ML-HSE06+SOC gives the In0.75Al0.25As0.5625P0.4375/AlGaP (Al content 12.5%) heterojunction on a (110) GaAs substrate (remark: this method failed a lab check) a valence band offset (In0.75Al0.25As0.5625P0.4375 relative to Al0.125Ga0.875P) of 0.35 eV.

ML-HSE06+SOC predicts that In0.625Ga0.375As0.5625P0.4375/MgS on GaAs(110) (remark: this method failed a lab check) has a valence band offset (In0.625Ga0.375As0.5625P0.4375 relative to MgS) of 2.53 eV.

ML-HSE06+SOC gives Al0.8125Ga0.1875As/In0.375Ga0.625P on GaAs(001) (remark: this method failed a lab check) a valence band offset (Al0.8125Ga0.1875As relative to In0.375Ga0.625P) of -0.01 eV.

ML-HSE06+SOC gives the InAlAs (In content 18.75%)/InAlP (In content 31.25%) heterojunction on a (001) GaSb substrate (remark: this method failed a lab check) a valence band offset (In0.1875Al0.8125As relative to In0.3125Al0.6875P) of 0.16 eV.

ML-HSE06+SOC gives the AlAsSb (Sb content 37.5%)/In0.3125Al0.6875As0.125Sb0.875 heterojunction on a (001) InP substrate (remark: this method failed a lab check) a valence band offset (AlAs0.625Sb0.375 relative to In0.3125Al0.6875As0.125Sb0.875) of -0.69 eV.

ML-HSE06+SOC gives the gallium antimonide/In0.375Ga0.625As0.5625Sb0.4375 heterojunction on a (001) InP substrate (remark: this method failed a lab check) a valence band offset (GaSb relative to In0.375Ga0.625As0.5625Sb0.4375) of 0.37 eV.

ML-HSE06+SOC predicts that In0.625Ga0.375As/In0.75Al0.25As0.5P0.5 on GaAs(001) (remark: this method failed a lab check) has a valence band offset (In0.625Ga0.375As relative to In0.75Al0.25As0.5P0.5) of 0.39 eV.

ML-HSE06+SOC gives the gallium antimonide/In0.4375Ga0.5625As0.875P0.125 heterojunction on a (001) InP substrate (remark: this method failed a lab check) a valence band offset (GaSb relative to In0.4375Ga0.5625As0.875P0.125) of 0.84 eV.

ML-HSE06+SOC predicts that the AlGaP (Al content 93.75%)/aluminum arsenide heterojunction on a (001) GaAs0.0625P0.9375 substrate (remark: this method failed a lab check) has a valence band offset (Al0.9375Ga0.0625P relative to AlAs) of -0.68 eV.

ML-HSE06+SOC gives the In0.25Ga0.75As0.1875Sb0.8125/InGaP (In content 87.5%) heterojunction on a (001) InAs substrate (remark: this method failed a lab check) a valence band offset (In0.25Ga0.75As0.1875Sb0.8125 relative to In0.875Ga0.125P) of 0.75 eV.

ML-HSE06+SOC gives In0.3125Ga0.6875As0.125Sb0.875/In0.125Ga0.875Sb on InAs(001) (remark: this method failed a lab check) a valence band offset (In0.3125Ga0.6875As0.125Sb0.875 relative to In0.125Ga0.875Sb) of -0.03 eV.

ML-HSE06+SOC gives the aluminum nitride/In0.25Al0.625Ga0.125N heterojunction on a (0001) In0.125Al0.75Ga0.125N substrate (remark: this method failed a lab check) a valence band offset (AlN relative to In0.25Al0.625Ga0.125N) of -0.47 eV.